Surrogate-model predictions for known or invented materials (not calculations):

Q: What does ML-r²SCAN give for Co2As [Pnma]?
A: The imaginary part of the dielectric constant due to interband transitions at 1.5 eV is 29.

Task: estimate the ML-r²SCAN result for Rh7Pd16MgCa24 [P-1].
Answer: imaginary part of the dielectric constant due to interband transitions at 1.5 eV 19

Task: estimate the ML-r²SCAN result for LaPSn2 [Cmcm].
Answer: imaginary part of the dielectric constant due to interband transitions at 1.5 eV 20

Task: estimate the ML-r²SCAN result for Al2Bi2AsPd8Au6 [P2/m].
Answer: imaginary part of the dielectric constant due to interband transitions at 1.5 eV 27